Predictions of a model fitted to DFT for possibly hypothetical materials:

Compound	Symmetry	Case	Functional	κ-weighted median phonon speed [km/s]
orthorhombic BaHo2S4	Pnma	at a temperature of 300 K	ML-r2SCAN+rVV10	2.18
orthorhombic Ag(O2)F	C2221	at a temperature of 300 K	ML-r2SCAN+rVV10	1.74
FrNa2NbS4	I-42m	at 300 K	ML-r2SCAN+rVV10	1.58
orthorhombic Sc3AlBr9Cl3	Cmcm	at a temperature of 300 K	ML-r2SCAN+rVV10	1.49
orthorhombic Al(O2)F	C2221	at a temperature of 300 K	ML-r2SCAN+rVV10	4.74
hexagonal MnAg2Ge3Se4S3	P63/mmc	at a temperature of 300 K	ML-DFT (r2SCAN)	1.75
tetragonal Sr2Li4Mg7Si2N10	P4bm	at a temperature of 300 K	ML-DFT (r2SCAN)	4.16
triclinic Y2GeO4(ThO3)	P-1	at a temperature of 300 K	ML-DFT (r2SCAN)	2.70
orthorhombic CaTm2O4	Pnma	at a temperature of 300 K	ML-DFT (r2SCAN)	2.65
Zn2Y2O5	R3m	at 300 K	ML-DFT (r2SCAN)	2.98
triclinic Mg3B2As6Pt3S18O3	P-1	at a temperature of 300 K	ML-DFT (r2SCAN)	1.81
orthorhombic InGa2N3	Cmc21	at a temperature of 300 K	ML-DFT (r2SCAN)	3.39
monoclinic AgRhS2	P21/m	at a temperature of 300 K	ML-DFT (r2SCAN)	2.87
monoclinic GaAsO3	P21/c	at a temperature of 300 K	ML-DFT (r2SCAN)	2.41
MgHgGe2As4	I-4	at 300 K	ML-DFT (r2SCAN)	1.86
cubic Si3Sb4	P-43m	at a temperature of 300 K	ML-DFT (r2SCAN)	2.01
tetragonal BeZnSn2As4	I-4	at a temperature of 300 K	ML-DFT (r2SCAN)	2.30
orthorhombic Gd(SeO3)F	Pnma	at a temperature of 300 K	ML-DFT (r2SCAN)	2.26
rhombohedral CsTl2GaF6	R-3m	at a temperature of 300 K	ML-DFT (r2SCAN)	1.25
tetragonal MnV2O4F2	P42/mnm	at a temperature of 300 K	ML-r2SCAN+U	3.71
monoclinic ScSb3S6	P21/m	at a temperature of 300 K	ML-r2SCAN+rVV10	1.89
cubic Hf3Ni3Sb4	I-43d	at a temperature of 300 K	ML-DFT (r2SCAN)	2.34
trigonal Rb2SiAs2Se6	P-3	at a temperature of 300 K	ML-r2SCAN+rVV10	1.44
orthorhombic K2CoMoO6	C2221	at a temperature of 300 K	ML-r2SCAN+U	2.22
Ba3NiSb2O9	P-1	at 300 K	ML-r2SCAN+U	2.56
NiGe(BO3)2	R-3	at 300 K	ML-DFT (r2SCAN)	4.60
triclinic ScGa6FeO12	P-1	at a temperature of 300 K	ML-DFT (r2SCAN)	3.77
Y6CrSn2S14	P3	at 300 K	ML-DFT (r2SCAN)	2.44
monoclinic SrCaNbAlO6	C2/c	at a temperature of 300 K	ML-r2SCAN+U	3.40
rhombohedral Al2Si2S7	R-3m	at a temperature of 300 K	ML-r2SCAN+rVV10	3.96
triclinic SrCrHfS4	P-1	at a temperature of 300 K	ML-DFT (r2SCAN)	2.16
Li2MnTe2	P2/m	at 300 K	ML-DFT (r2SCAN)	1.68